Estimates from a network trained on simulations for materials that may not exist

| crystal | symmetry | system | functional | remark | result |
|---|---|---|---|---|---|
| Cs3TiS4 | No. 215 | Va_Cs[0], under cesium-rich conditions | ML-DFT-r2SCAN | - | formation energy 3.57 eV |
| largely disordered Zn3Ir on amorphous Al2O3 with 7 O/nm² between them | - | - | ML-DFT-r2SCAN | a learned potential made the glass; this method failed a lab check | effective work function (EWF) 5.06 eV |
| KLaTiNbO6(210) surface | No. 216 | - | ML-DFT-r2SCAN | - | specific surface energy 1.30 J/m^2 |
| Cu4Si6Ni6Pt3 | No. 81 | - | ML-DFT-r2SCAN | - | estimated bandgap 0.00 eV |
| CaLu2O4 | No. 62 | - | ML-DFT-r2SCAN | - | average electron effective mass 0.80 m0 |
| Zr | No. 194 | isolated Nb solute atom | ML-DFT-r2SCAN | - | heat of solution ΔH_sol from the pure element 0.69 eV |
| ZrSiTe contact to ZrNCl monolayer | - | - | ML-r2SCAN+rVV10 with HSE06 band edges | this method failed a lab check | Ec − EF at the interface 0.34 eV |
| HfTiBiAs | P-6m2 | - | ML-DFT-r2SCAN | - | K0 108 GPa |
| MgGaIO6(110) surface | No. 102 | - | ML-DFT-r2SCAN | - | ionisation energy 7.73 eV |
| melt-quenched amorphous La73As27 (at.%) | - | - | ML-r2SCAN+rVV10 | a learned potential made the glass | gravimetric density 6.18 g/cm³ |
| SrMnFeF7 | No. 14 | - | ML-r2SCAN+U | - | modulus of rigidity 26.4 GPa |
| Zn16PbSn8Si7P32 | P-4 | neutral Si vacancy, Si-rich | ML-DFT-r2SCAN | - | formation energy 2.23 eV |
| Zr2Cu contact to β-Ga2O3(100) | - | - | ML-r2SCAN with HSE06 band edges | this method failed a lab check | Ec − EF at the interface 0.10 eV |
| ZnSe(110)/ThO2(111) heterojunction | - | - | ML-r2SCAN+rVV10 with HSE06 band edges | - | valence-band offset (ZnSe minus ThO2) 1.98 eV |
| MnO(CrO4) | No. 15 | - | ML-DFT-HSE06 | - | ε∞ 5.71 |
| La3Sb–a-ZrO2 interface | - | - | ML-DFT-r2SCAN | a learned potential made the glass; this method failed a lab check | effective work function (EWF) 3.54 eV |